Machine-learning estimates, not calculations

[ML-predicted DFT-HSE06] corundum (alumina), sulfur–yttrium complex (S_O–Y_Al) (remark: shallow levels aren't counted): transition level above valence band (+2/+1) = 1.84 eV
[ML-DFT-HSE06] 3C-silicon carbide in F-43m, #216, arsenic–bismuth complex (As_Si–Bi_C): binding energy (positive if they attract) (Fermi level at mid-gap) = -0.45 eV
[surrogate DFT-HSE06] rutile TiO2 in P42/mnm, Zn on Ti's site next to interstitial N (remark: shallow levels aren't counted): transition level above valence band (+4/+3) = 0.23 eV
[ML-predicted DFT-r2SCAN] monoclinic hafnium oxide, migration of the N_O–V_O pair, q = -1: migration barrier = 3.2 eV